Calculated results with some random noise added

4H-SiC, interstitial H atom directly beside the P_C substitutional defect by approximate HSE06 => binding energy (positive if they attract) (between neutral defects) 2.69 eV
polar orthorhombic HfO2, H_i defect and the Sc-on-Hf substitution on neighbouring sites by approximate HSE06 (remark: the host may rearrange around Sc_Hf(+1)) => complex binding energy with E_F at the host's own trapped hole's level 0.08 eV
wurtzite GaN, Be on Ga's site next to Mn on Ga's site by approximate HSE06 => binding energy (positive if they attract) (Fermi level at the conduction band's bottom) -0.39 eV